# Predictions of a model fitted to DFT for possibly hypothetical materials (not simulated directly)

* trigonal P2MgPt3 [P-3m1]: ML-r²SCAN absorptive part of the interband relative permittivity at 1 eV 28.5
* LaZn2Rh2 [P-3m1]: ML-r2SCAN+rVV10 absorptive part of the interband relative permittivity at 1 eV 30.5
* tetragonal Cu2Sb2Te3Se2 [P4/mmm]: ML-r2SCAN+rVV10 absorptive part of the interband relative permittivity at 1 eV 36.1
* tetragonal MgCu5Ga2 [I4/mmm]: ML-r²SCAN absorptive part of the interband relative permittivity at 1 eV 15.0
* orthorhombic Th5Pb2Si2 [Cmce]: ML-r²SCAN absorptive part of the interband relative permittivity at 1 eV 37.4
* trigonal GdSn4Te7 [P-3m1]: ML-r2SCAN+rVV10 absorptive part of the interband relative permittivity at 1 eV 8.1
* Ca2ScAlAg [P422]: ML-r²SCAN absorptive part of the interband relative permittivity at 1 eV 34.5
* tetragonal ordered Zr2W2.5Mo0.5 [P4/mmm]: ML-r²SCAN absorptive part of the interband relative permittivity at 1 eV 38.3